Machine-learning estimates for materials that may not exist (not simulated directly)

Q: What does ML-r2SCAN with HSE06 band edges give for arsenic at an interstitial site in Ge (Fd-3m, #227) (Δμ at the growth limit of lowest defect ΔHf) (remark: further charges may be stable)?
A: The defect formation energy at mid-gap is 3.49 eV.

Task: estimate the ML-r2SCAN with HSE06 band edges result for niobium at the hafnium position in HfO2 (P21/c, #14) (Δμ at the growth limit of lowest defect ΔHf) (remark: further charges may be stable).
Answer: defect formation energy at mid-gap 0.23 eV

Q: What does an ML model of the study of a defect (r2SCAN, against HSE06's band edges) give for phosphorus at the silicon position in SiC (P63mc, #186) (remark: further charges may be stable)?
A: The E_form (mid-gap Fermi level, growth conditions favoring the defect) is 0.05 eV.

Q: What does ML-r2SCAN with HSE06 band edges give for tantalum at the zirconium position in B2ZnZrO6 (R3, #146) (Δμ at the growth limit of lowest defect ΔHf) (remark: further charges may be stable)?
A: The defect formation energy at mid-gap is -0.24 eV.